Learned estimates of DFT results for materials that may not exist

ML-r2SCAN+rVV10 predicts that tetragonal BaNb7O9(001)/tetragonal Mn2Au(001), lattice match 2 (remark: this method failed a lab check) has a work of separation per unit area of 1.76 J m-2.